Rough figures, taken from calculations and perturbed at random.

For reference, the approximate r²SCAN+rVV10 with HSE06 band edges hole barrier from the film into the substrate for a film of hexagonal WSe2(0001) on tetragonal ZnCN2(110) is about 2.03 eV.
Q: What is the approximate r²SCAN+rVV10 with HSE06 band edges hole barrier from the film into the substrate for a film of cubic InP(110) on rhombohedral IrF3(10-14)? A: about 0.02 eV.
Applied to a film of tetragonal Ag2BaGeS4(110) on trigonal Te(10-10), approximate r²SCAN+rVV10 with HSE06 band edges gives the hole barrier from the film into the substrate as about 0.11 eV.
Modelling a film of hexagonal WSe2(0001) on tetragonal SnF4(001) with approximate r²SCAN+rVV10 with HSE06 band edges, one finds that the hole barrier from the film into the substrate is 4.6 eV.
The hole barrier from the film into the substrate that approximate r²SCAN+rVV10 with HSE06 band edges assigns to P42/mnm GeO2(100) on P4/nmm ThOTe(001) is about -3.1 eV.
